{"formula": "amorphous Fe59B27Co14", "xc": "ML-r²SCAN", "remark": "a learned potential made the glass", "density [g/cm³]": 7.39}
{"formula": "Ge15La6P37Te42 glass", "xc": "ML-r2SCAN+rVV10", "remark": "a learned potential made the glass", "density [g/cm³]": 4.82}
{"formula": "amorphous Ni50Si21Ti20Zr9 oxide", "xc": "ML-r2SCAN+rVV10", "remark": "a learned potential made the glass", "density [g/cm³]": 4.30}
{"formula": "amorphous Ta58Ba22Si13La7 oxide", "xc": "ML-r2SCAN+rVV10", "remark": "a learned potential made the glass", "density [g/cm³]": 6.58}
{"formula": "amorphous La83Al10Zr7 oxide", "xc": "ML-r2SCAN+rVV10", "remark": "a learned potential made the glass", "density [g/cm³]": 5.98}
{"formula": "amorphous Ba29Sb8Te63", "xc": "ML-r2SCAN+rVV10", "remark": "a learned potential made the glass", "density [g/cm³]": 5.48}
{"formula": "Si0.7Y0.22Hf0.08O1.89 glass", "xc": "ML-r2SCAN+rVV10", "remark": "a learned potential made the glass", "density [g/cm³]": 3.47}
{"formula": "Al0.49Ti0.27Hf0.24O1.755 glass", "xc": "ML-r2SCAN+rVV10", "remark": "a learned potential made the glass", "density [g/cm³]": 5.23}